Learned estimates of DFT results for possibly hypothetical materials (not simulated directly).

[ML-r2SCAN+rVV10] melt-quenched amorphous Sn25.9In3.9Zn3.2Al2.5O64.5 (remark: a learned potential made the glass): Young's modulus = 127 GPa
[ML-DFT-r2SCAN] Sc2PtO (scandium platinum oxide) [R-3m, No. 166]: bulk modulus = 151 GPa